Surrogate-model predictions

| formula | space group | case | functional | remark | result |
|---|---|---|---|---|---|
| InGaZnO4 | P2/m | Y on Zn's site next to interstitial Na, an ordered alloy | ML-predicted hybrid DFT (HSE06) | - | complex binding energy for neutral pair from neutral constituents (positive means attraction) -0.27 eV |
| GaN (gallium mononitride) | - | Mn–S defect pair (Mn_Ga–S_N) | ML-estimated hybrid DFT (HSE06) | shallow levels aren't counted | E(+1/0) - E_VBM 1.22 eV |
| o-hafnium(IV) oxide | Pca21 | W–H defect pair (W_Hf–H_i) | ML-hybrid DFT (HSE06) | - | complex binding energy for W_Hf^-4 + H_i^-1 ⇌ (W_Hf–H_i)^-5 (positive means attraction) 0.07 eV |
| wurtzite beryllium monoxide | P63mc | Br_i diffusion, q=+1 | estimated hybrid DFT (HSE06) | - | migration barrier 1.77 eV |
| α-SnO | P4/nmm | B on Sn's site next to W on Sn's site | ML-hybrid DFT (HSE06) | - | complex binding energy for neutral pair from neutral constituents (positive means attraction) 0.72 eV |
| 4H-carborundum | - | vanadium substituting for Si next to a Be interstitial defect | estimated hybrid DFT (HSE06) | - | complex binding energy for vanadium_Si^+1 + Be_i^+2 ⇌ (vanadium_Si–Be_i)^+3 (positive means attraction) -0.16 eV |
| Ge (germanium) | - | As–Ni defect pair (As_Ge–Ni_i) | ML-predicted hybrid DFT (HSE06) | - | complex binding energy for As_Ge^+1 + Ni_i^0 ⇌ (As_Ge–Ni_i)^+1 (positive means attraction) -0.01 eV |
| α-quartz silicon(IV) oxide | - | B–Be defect pair (B_Si–Be_Si) | ML-estimated hybrid DFT (HSE06) | - | complex binding energy for B_Si^-1 + Be_Si^-1 ⇌ (B_Si–Be_Si)^-2 (positive means attraction) -0.09 eV |
| zinc-blende Si0.5Ge0.5 | - | B–Be defect pair (B_Si–Be_i), ordered alloy structure | ML-predicted hybrid DFT (HSE06) | - | complex binding energy for B_Si^-1 + Be_i^+2 ⇌ (B_Si–Be_i)^+1 (positive means attraction) 0.97 eV |
| Si (elemental silicon) | - | Pd–Pt defect pair (Pd_Si–Pt_Si) | surrogate hybrid DFT (HSE06) | shallow levels aren't counted | E(+1/0) - E_VBM 0.27 eV |
| h-BN | P63/mmc | Ba on B's site next to Mg on B's site | ML-predicted hybrid DFT (HSE06) | shallow levels aren't counted | E(+2/+1) - E_VBM 0.68 eV |
| rhombohedral lanthanum aluminium oxide | R-3c | H_i diffusion, q=-1 | estimated DFT (r2SCAN) | - | migration barrier 0.97 eV |